Q: What does ML-HSE06 hybrid DFT give for F on S's site in RbH2PO3S (P-1) (remark: further charges may be stable)?
A: The (0/+1) defect level above the top of the valence band is 3.5 eV.

Task: estimate the ML model of a calculation of effective masses (r2SCAN on HSE06's structure, without spin-orbit coupling) result for ordered K2Ge0.875Si0.125O3 (P1).
Answer: average effective mass of holes 30 mₑ

Task: estimate the ML-r2SCAN+rVV10 with HSE06 band edges result for a film of molybdenum(110) on lithium aluminate (100).
Answer: electron barrier height 2.2 eV

Q: What does ML-r2SCAN+rVV10 give for glassy Bi–Ga–Te–Se (38 at.% Bi, 35 at.% Ga, 5 at.% Te and 22 at.% Se) (remark: a learned potential made the glass)?
A: The density is 6.5 g/cm^3.

Task: estimate the ML-r2SCAN+D3 result for glassy SiSe (atomic ratio Si:Se = 10:90) (remark: a learned potential made the glass).
Answer: predicted bandgap energy with band tails omitted 1.7 eV

Q: What does ML-r2SCAN meta-GGA give for Zn2Si3O8 (P4332)?
A: The static dielectric constant κ is 8.

Q: What does ML-r2SCAN meta-GGA give for Mo5B3 (I4/mcm)?
A: The average linear thermal expansivity at T = 300 K is 6 ppm/°C.

Q: What does ML-r2SCAN meta-GGA give for B and Cr on each other's sites in UCrB4 (Pbam) (charge: 0)?
A: The energy required to interchange two atoms on nearby lattice sites is 4.5 eV.